ML estimates.

Compound, Symmetry, Case, Method, Remark, Result
PbAl2O7Cu2, "R32, rhombohedral", "native oxygen interstitial (O_i), in the growth limit that most favours this defect", ML-r2SCAN with HSE06 band edges, further charges may be stable, formation energy for EF in the middle of the band gap 2.27 eV
Pd with P in solid solution (650 K), -, -, ML-DFT (r2SCAN), -, segregation free energy at grain boundaries (ΔF_seg) -1.28 eV
"junction between Ge0.375Si0.625 and Ge0.8125Si0.1875, coherently strained to (110)-oriented GaAs", -, -, ML-HSE06 with spin–orbit coupling, this method failed a lab check, conduction band offset of Si0.1875Ge0.8125 with respect to Si0.625Ge0.375 0.23 eV
Be4Mg3CO2N2, "R-3m, rhombohedral", -, ML-hybrid DFT (HSE06), -, estimated band-gap energy 3.71 eV